Estimates, from a fitted model

Columns: ML-estimated E_g [eV]; ML-estimated formation enthalpy [eV/atom]
BaCa3SnAs3P: 0.84 -1.10
Be2H7LiRu: 3.41 -0.22
GaK3As2: 1.12 -0.58
Mg3Sb1.57Bi0.43: 0.40 -0.46
Zn5Ba5O14: 3.37 -2.00
Mn3Te2MoO10: 2.98 -1.74
NiC2Sb2O2: 1.53 -0.39
CdBa2SeO6: 3.08 -2.11
K2Ge2O5: 4.96 -2.06
Ba0.05Sr0.95Sc2S4: 2.43 -2.28
RuPbBrO2: 1.19 -1.04
PbHg2Tl2F8 [C2/m]: 3.81 -1.82
La0.05Ti0.95Br3: 1.49 -1.49
EuLiCl3: 3.48 -2.50
Zn0.27Cd0.73S: 2.65 -0.84
CuAlCl3.5Br0.5: 4.27 -1.46
C0.95Ge0.05O2: 7.84 -1.42
GaEuBa2S5: 2.12 -1.99
VNi0.8Ba0.2W0.028O3: 1.02 -2.22
PbAg2SiSe4: 1.50 -0.38
Cs2TiBr1.95H0.05Cl4 [Fm-3m]: 2.01 -1.97
La4Al0.3FeSb1.7S10 [Pbcm]: 1.12 -1.68
FeMnP2Se6 [C2/m]: 1.54 -0.40
HgIn4As4S [R3m]: 0.35 -0.30
TaIr0.6Pt0.4Sn: 1.42 -0.52
Zr0.9Mn0.1Se2: 0.99 -1.42
AlCdAgS3: 2.75 -0.85
Zn2.25Mg0.75FeO4 [P63mc]: 2.84 -1.98
Ba3BrO10V3: 2.88 -2.89
Ge0.99Sn0.01S: 1.58 -0.36
BiSe0.85Te0.15I: 1.03 -0.33
K3PrAs2Se8: 1.67 -0.95